Machine-learning estimates for real and hypothetical materials.

compound; symmetry; system; theory; remark; result
glassy Ta2O5-doped ZrO2 (15.6 mol% Ta2O5); -; -; ML-r²SCAN with HSE06's shift; "a learned potential made the glass; this method failed a lab check"; predicted E_Tauc 4.87 eV
AsS2; I4/m; at a temperature of 300 K; ML-r²SCAN+U; -; lattice thermal conductivity without isotope scattering 1.03 W m-1 K-1
V2SrO5; C2/c; O vacancy hopping, ion charge: -2, path: the easiest; ML-r²SCAN on a learned potential's paths; -; migration barrier 0.57 eV
LaSi/SiO2 stack; -; -; ML-r²SCAN; "a learned potential made the glass; this method failed a lab check"; effective gate work function φm,eff 3.11 eV